Crystal & Symmetry & System & Theory & Remark & Result \\
\hline
LaFe2Si2 & I4/mmm & - & ML-r²SCAN & - & ρ(300 K) 30 μΩ-cm \\
baria (BaO) & Fm3̄m & Ba interstitial migration, ion charge: 2, path: the easiest & ML-HSE06 on a learned potential's paths & - & migration barrier 0.2 eV \\
MAX-phase Ti₂GaN(0001)/hexagonal Mg(0001) & - & - & ML-r2SCAN+rVV10 & this method failed a lab check & interfacial work of separation 2.8 J m-2 \\
Re₂BeSi₃ (100) surface & Amm2 & - & ML-r²SCAN & - & vacuum work function 4.5 eV \\
FrNaAgP (001) surface & Cmme & - & ML-r2SCAN+rVV10 & - & ionization potential (IP) 1.9 eV \\
La₄RuSeS₂ & P2/m & - & ML-r2SCAN+rVV10 & - & incompressibility 72 GPa \\
LuTa₃O₉ & C2/c & - & ML-HSE & - & predicted energy band gap 5.3 eV \\
NaTlMnO₄ & Imma & - & ML-r2SCAN+U & - & effective mass of a hole (m*h) 3.1 m_0 \\